About these data: all values are estimated by a machine-learned model of the named method and are neither calculated nor measured. Some random noise has been added.

The short answer is that the ML-estimated r2SCAN bulk-to-interface transfer energy (dopant energy at the best interface site minus that in the semiconductor) for aluminum at a site normally held by Si located at the Si (110)/NbPt2 (relaxed from COD 1523673) boundary (remark: an idealized interface) is -2.1 eV.
Going by ML-estimated HSE06, the pairing energy for neutral defects (energy released on pairing) for Se on O's site next to interstitial Ta in rutile SnO2 (P42/mnm) should be -0.1 eV.
In ML-estimated r2SCAN, the dopant segregation energy (best interface site relative to the semiconductor interior, negative if the interface is preferred) associated with substitutional carbon on the Si site sitting between the Sc2O3 film and the Si3Ge (001) surface (remark: an idealized interface; a learned potential made the glass) is -1.40 eV.
We consider an interface holding nitrogen at 2/3 monolayer coverage between Tl (0001) and Ti-ended 211 MAX-structured Ti2AlN (0001) (remark: not checked against measurements), for which the ML-estimated r2SCAN impurity-modified work of separation is 1.0 J/m².
Applied to In<sub>Si</sub>–Sc<sub>i</sub> in zinc blende SiGe (F-43m, ordered alloy phase), ML-estimated HSE06 gives the E<sub>bind</sub> (neutral defects, energy released on pairing) as 1.6 eV.
The entry for the GaAsV complex in α-germanium records the ML-estimated HSE06 total binding energy (neutral cluster relative to all its separate neutral parts, positive if bound) as 2.2 eV.
Result for the Cl_i defect trapped by the dopant-decorated vacancy C3V in diamond cubic Si (No. 227) (remark: all defects neutral), ML-estimated HSE06 level, binding energy of the added interstitial: about 4.6 eV.
The short answer is that the ML-estimated HSE06 binding energy (positive if they attract) (between neutral defects) for N on Si's site next to Na on Ge's site in zinc-blende SiGe (F-43m, an ordered alloy) is 3.0 eV.
Turning to interstitial S paired with a P-for-O substitution in A-lanthanum oxide, the ML-estimated HSE06 binding energy Eb (energy released on pairing) for neutral defects amounts to 1.00 eV.
System: Cl on As's site next to interstitial H in zinc-blende GaAs (F-43m); functional: ML-estimated HSE06; association energy for neutral defects (energy released on pairing): about 1.0 eV.
[ML-estimated r2SCAN] The relaxed interfacial work of separation for Re (0001) on TaN-ended TaN (11-21) (ε-TaN type) with 3.8 atoms/nm² of boron trapped beneath the film (remark: not checked against measurements) is 3.61 J/m².
The value we adopt for the ML-estimated HSE06 E_bind for neutral pair from neutral constituents (isolated defects minus complex) of C on Ge's site next to interstitial Cu in zinc-blende SiGe (F-43m, an ordered alloy) is about 0.1 eV.
Based on ML-estimated r2SCAN, the relaxed work of separation (impurity left on the energetically preferred surface) for the Ag (111)-on-MnP-structured NiGe (111) interface carrying chlorine at an areal density of 4.9 nm^-2 (remark: not checked against measurements) is estimated at 0.0 J/m².
[ML-estimated r2SCAN] The interface segregation energy for the Mg_Si substitutional defect at the PdGa5/Si (110) interface (remark: an idealized interface) is -2.5 eV.
For a system consisting of the Zn–Sn complex (Zn_Si–Sn_Ge) in zinc-blende SiGe (long-range-ordered alloy), the ML-estimated HSE06 E_bind (positive means attraction) for neutral defects is 0.5 eV.
Q: What is the ML-estimated HSE06 binding energy of the complex (neutral pair from neutral constituents, energy cost of separating the pair) for an antimony–platinum defect pair (SbSe–PtZn) in cubic ZnSe? A: 2.8 eV.
Modelling Co in an interstitial position complexed with Ni in an interstitial position (Coᵢ–Niᵢ) in 4H-CSi with ML-estimated HSE06, one finds that the binding energy (positive if they attract) (between neutral defects) is 1.9 eV.
The table lists the ML-estimated r2SCAN interfacial work of separation for Ir (001)/pseudobrookite-structured Ta3N5 (011) with 13.4 atoms of nitrogen per square nanometre between film and substrate (remark: not checked against measurements) as about 0.15 J/m².
